Predictions of a model fitted to DFT for possibly hypothetical materials (not simulated directly).

P-3m1 MgCl2 (0001)/P4_12_12 SiO2 (001) stack / ML-r2SCAN+rVV10 (remark: this method failed a lab check) / work per unit area to separate the interface into two free surfaces: 0.48 J/m2
melt-quenched amorphous Si0.86Zr0.14OxNy (N/(N+O) = 0.81) / ML-r2SCAN+rVV10 (remark: a learned potential made the glass) / modulus of elasticity: 204 GPa
CaGa2SnO6 in R-3 / ML-r2SCAN meta-GGA / εs: 10.8
thallium lanthanum gallium iodide TlLaGa4I8 in I-4 / ML-r2SCAN+rVV10 / estimated band-gap energy: 2.25 eV
GaAs0.9375P0.0625/MgS0.9375Se0.0625 on AlAs(001) / ML-HSE06 + SOC (remark: this method failed a lab check) / conduction band offset Ec(second layer) − Ec(first layer): 0.51 eV
AuGa on InP(001) / ML-r2SCAN with HSE06 band edges (remark: this method failed a lab check) / n-type Schottky barrier: 0.45 eV
melt-quenched amorphous As31Se11Te58 / ML-HSE06 hybrid DFT (remark: a learned potential made the glass) / estimated band gap (tail states excluded): 1.37 eV
BiOCl monolayer on a Ti (10-11) electrode / ML-r2SCAN+rVV10 / unrelaxed W_sep: 5.30 J/m2
Fr2SbH in I4mm / ML-r2SCAN meta-GGA / r2SCAN electronic dielectric constant: 4.88
potassium lithium cerium selenide KLiCe2Se4 in Cmcm / ML-r2SCAN+rVV10 / average electron effective mass: 2.19 m_0
Li2MgTl in Fm-3m, Mg and Tl on each other's sites, charge: 0 / ML-r2SCAN meta-GGA / defect formation energy E_form of a closely spaced antisite pair: 0.35 eV
melt-quenched amorphous Sb14Se86 / ML-r2SCAN with HSE06's shift (remark: a learned potential made the glass; this method failed a lab check) / estimated Tauc gap: 1.28 eV
Co (cobalt metal) in Fm-3m, Ti as a dilute alloying solute / ML-r2SCAN meta-GGA / ΔH_sol (elemental solute reference): -0.80 eV
BaCaTi36C18N18 (11-20) in P3m1 / ML-r2SCAN meta-GGA / surface energy per unit area: 2.13 J/m2
La2Sn5/N-terminated diamond (100) contact / ML-r2SCAN with HSE06 band edges (remark: this method failed a lab check) / n-type Schottky barrier: 3.47 eV
I4/mmm CsAuCl3 (001) on Pbam PbZrO3 (001) / ML-r2SCAN+rVV10 with HSE06 band edges / valence band offset Ev(film) − Ev(substrate): 0.03 eV
Pmmn Ag3Sn (100)/Fd-3m Fe3O4 (110) stack / ML-r2SCAN+rVV10 (remark: this method failed a lab check) / work per unit area to separate the interface into two free surfaces: 1.23 J/m2
amorphous Ta52Hf29Si14Al5 oxide / ML-r2SCAN+rVV10 (remark: a learned potential made the glass) / per-atom formation energy: -3.20 eV/atom
thallium copper zirconium sulfide Tl2Cu2ZrS4 in C2/m / ML-r2SCAN meta-GGA / estimated band-gap energy: 0.47 eV
gallium titanium iridium fluoride Ga7Ti8IrF48 in P-1 / ML-r2SCAN+U / compression modulus: 30.1 GPa
Ag (metallic silver), Cu as a dilute alloying solute / ML-r2SCAN meta-GGA / ΔH_sol (elemental solute reference): 0.42 eV
GaAg(SeO3)2 in C2/c / ML-HSE06 hybrid DFT / estimated band-gap energy: 4.48 eV
Pnma SrCaSi (001)/I4_1/a CaMoO4 (101) stack / ML-r2SCAN+rVV10 (remark: this method failed a lab check) / work per unit area to separate the interface into two free surfaces: 1.19 J/m2
KNb0.75Sb0.25O3/BaSnO3 heterojunction, pseudomorphic on KTa0.25Nb0.75O3(001) / an ML model of a dielectric-dependent hybrid + SOC (remark: this method failed a lab check) / valence band offset Ev(first layer) − Ev(second layer): 0.29 eV
strontium plutonium silver sulfide Sr2PuAg2S5 in C2/m / ML-r2SCAN meta-GGA / average electron effective mass: 11.0 m_0
melt-quenched amorphous S29Sb7Se21Si43 / ML-r2SCAN meta-GGA (remark: a learned potential made the glass) / εs: 7.9
BaSr3Ca3 intermetallic in R-3, (10-14) surface / ML-DFT (PBEsol) / surface energy per unit area: 0.41 J/m2
Amm2 KNbO3 (100)/Fm-3m RbI (100) stack / ML-r2SCAN+rVV10 (remark: this method failed a lab check) / work per unit area to separate the interface into two free surfaces: 0.31 J/m2
C12H24Cl2CuCr2La4O8 in P-1 / ML-r2SCAN+rVV10 / compression modulus: 26.1 GPa
R-3 BaSnF6 (10-10) on Pnma Ca2Si (001) / ML-r2SCAN+rVV10 with HSE06 band edges / valence band offset Ev(film) − Ev(substrate): -6.74 eV
potassium tungsten fluoride K2WF6 in P2_1/c / ML-r2SCAN+U / E_form: -2.95 eV/atom
hafnium aluminum carbide HfAl4C4 in P6_3mc / ML-r2SCAN meta-GGA / average LTC at 300 K excluding isotope scattering, from r2SCAN Boltzmann transport calculations: 17.8 W m-1 K-1